# Output of a DFT surrogate for real and hypothetical materials (not calculations)

ZnIr3 [P1] was studied in ML-r²SCAN, from the Fermi surface, where its mean plasma frequency equals 3.56 eV.
Within ML-DFT-r2SCAN, Rh3PtPd3Zr3Mg2 [P3m1] is found to have a plasma frequency ωp of 3.63 eV.
Within ML-HSE06 + SOC, In0.1875Ga0.8125As0.5P0.5/In0.6875Ga0.3125P, pseudomorphic on Zn0.625Cd0.375Se(001) (remark: this method failed a lab check) is found to have a VBO (In0.1875Ga0.8125As0.5P0.5 relative to In0.6875Ga0.3125P) of 0.33 eV.
Within ML-DFT-HSE06, Pb4Sn2Se9O3 [P42/mnm] is found to have an estimated energy band gap of 1.07 eV.
Within ML-r²SCAN+rVV10, the (311) surface of La2C2S [C2/c] is found to have a γ_surf of 0.88 J/m^2.
Within ML-r²SCAN+rVV10, monolayer α-In2Se3 (tetrahedral In down) on Ru(10-10) is found to have an unrelaxed W_sep of 4.29 J/m^2.
Within ML-DFT-r2SCAN, Rh4Ta2Co3 [C2/m] is found to have an estimated energy band gap of 0.00 eV.
The (021) surface of Au3YSi2 [Pmmn] was studied in an ML model of the study of adsorption in HSE06 (starting from r²SCAN's structures), where its CO adsorption energy (HSE06) equals -0.69 eV.
MnRbN2 [Cmce] was studied in ML-DFT-r2SCAN, where its electrical resistivity at 300 K equals 78 μΩ-cm.
The (11-20) surface of BiPd2Te [P-6m2] was studied in ML-RPBE, where its γ_surf equals 0.41 J/m^2.
the 1L WSSe (S side down)/Rh(111) interface was studied in ML-r²SCAN+rVV10 with HSE06 band edges (remark: this method failed a lab check), where its Schottky barrier height for electrons equals 0.80 eV.
The (012) surface of Ga3Ni8Ti [Pm] was studied in ML-DFT-r2SCAN, where its electron work function equals 4.71 eV.